Predictions of a model fitted to DFT for possibly hypothetical materials (not first-principles results)

Formula, Theory, E_vac − EF [eV]
(11-21)-oriented hexagonal LuSi2 surface, ML-r2SCAN+rVV10, 4.15